At the ML-r2SCAN with HSE06 band edges level, Ni on Ga's site in SrGa2Ge2O8 (P21/c) (in the growth that favours it most) (remark: further charges may be stable) shows an E_form (EF at midgap) of 1.22 eV.

At the ML model of the study of a defect (r2SCAN+rVV10, against HSE06's band edges) level, an oxygen vacancy (V_O) in trigonal Hf2SiO6 (P312) (remark: further charges may be stable) shows a ΔEf of the defect at midgap under optimal growth conditions for its formation of 0.32 eV.

According to ML-r2SCAN+rVV10 with HSE06 band edges, silver at the cadmium position (Ag_Cd) in hexagonal CdSe (P6_3mc) (at the chemical potential limit most favorable to the defect) (remark: further charges may be stable) has an E_form (EF at midgap) of 0.63 eV.

At the ML-r2SCAN+rVV10 with HSE06 band edges level, a sulfur vacancy (V_S) in monoclinic MgSe2SN2 (P2_1/m) (at the chemical potential limit most favorable to the defect) (remark: further charges may be stable) shows an E_form (EF at midgap) of 1.12 eV.